Properties predicted by machine learning for materials that may not exist (not calculations):

non-crystalline Ga₀.₁₂Ge₀.₀₆Se₀.₆₂S₀.₂ / ML-r2SCAN+D3 (remark: a learned potential made the glass) / formation energy -0.15 eV/atom
Rb₂BaU₂S₇ in I4/mmm, No. 139 / ML-hybrid DFT (HSE06) / electronic permittivity 5.47
MnTcO3 in P21/c / ML-r2SCAN+U / mean linear thermal expansion at 300 K 7.1 ppm/K
Ca4Sc2TiO9 in P-3m1 / ML-DFT (r2SCAN) / formation energy -3.44 eV per atom